Values estimated by a neural network for possibly hypothetical materials (not simulated directly)

[ML-r²SCANh] La7ScFeAl7O24 (space group P1): predicted band gap = 3.75 eV